compound & symmetry & method & highest polar longitudinal optical phonon frequency [cm⁻¹] \\
\hline
Cs$_2$I$_4$Zn & No. 11 & ML-r2SCAN+rVV10 and r2SCAN & 198 \\
ZnSe$_5$ & C2, #5 & ML-r2SCAN+rVV10 and r2SCAN & 271 \\
CuCaBaO$_3$ & C2/m, #12 & ML-r2SCAN and HSE06 & 607 \\
AuCsBr4 & P2_1/c, #14 & ML-r2SCAN and r2SCAN+rVV10 & 255 \\
CrGaZnF$_6$ & C2, #5 & ML-r2SCAN+U and HSE06 & 586 \\
GaLaOS$_2$ & Pbcm, #57 & ML-DFT-r2SCAN & 659 \\
SnLi$_2$TeO$_6$ & Pnn2, #34 & ML-DFT-r2SCAN & 819 \\
MgV(LaO3)2 & P1 & ML-r2SCAN+U and HSE06 & 750 \\
Hf2ZrIn3F21 & R3 & ML-DFT-r2SCAN & 665 \\
Bi$_2$Se$_2$S & R3m, #160 & ML-r2SCAN and r2SCAN+rVV10 & 241 \\
K$_2$TeF$_6$ & I4/m, #87 & ML-r2SCAN+rVV10 and r2SCAN & 506 \\
NdLi$_3$As$_2$ & P2$_1$2$_1$2, #18 & ML-DFT-r2SCAN & 416 \\
Na$_5$Sb$_2$O$_{12}$ & C2/m, #12 & ML-r2SCAN and HSE06 & 931 \\
RhSc$_2$Na$_3$O$_6$ & C2/m, #12 & ML-DFT-r2SCAN & 648 \\
RuMgLa$_2$O$_6$ & R$\bar{3}$, #148 & ML-r2SCAN and HSE06 & 699 \\
SnSr$_2$Se$_3$ & Immm, #71 & ML-r2SCAN+rVV10 and r2SCAN & 196 \\
LaNa$_3$As$_2$ & P$\bar{3}$m1, #164 & ML-DFT-r2SCAN & 220 \\
CaFe2O4-type In$_2$SrO$_4$ & - & ML-DFT-r2SCAN & 602 \\
PdCo$_2$Cd$_6$Se$_9$ & Cmc2$_1$, #36 & ML-DFT-r2SCAN & 244 \\
Ca$_3$As$_3$N$_7$ & P2/c, #13 & ML-DFT-r2SCAN & 993 \\
SrSb$_2$S$_4$ & P2$_1$/c, #14 & ML-r2SCAN+rVV10 and r2SCAN & 351 \\
Ca$_2$OF$_2$ & I4/mmm, #139 & ML-r2SCAN+rVV10 and r2SCAN & 574 \\
In$_2$Sr$_3$Na$_2$BaO$_8$ & Ama2, #40 & ML-DFT-r2SCAN & 616 \\
Mn$_4$Y$_2$Ba$_2$S$_{16}$O$_3$ & Fddd, #70 & ML-r2SCAN and HSE06 & 744 \\
BiAsS$_3$ & P$\bar{1}$, #2 & ML-r2SCAN+rVV10 and r2SCAN & 376 \\
Sr$_2$Ba$_2$Sb$_2$O & I4/mmm, #139 & ML-r2SCAN+rVV10 and r2SCAN & 307 \\
Hg$_2$KO$_2$I & P6$_2$22, #180 & ML-r2SCAN+rVV10 and r2SCAN & 665 \\
PtZnBaTe$_3$ & Pmn2$_1$, #31 & ML-r2SCAN+rVV10 and r2SCAN & 204 \\
Cu2Al2Te3Se & C2 & ML-r2SCAN and r2SCAN+rVV10 & 353 \\
Sn$_2$Mg$_2$SbP$_3$ & C2, #5 & ML-r2SCAN and r2SCAN+rVV10 & 381 \\
Bi$_2$Te$_2$Se & R3m, #160 & ML-r2SCAN+rVV10 and r2SCAN & 161 \\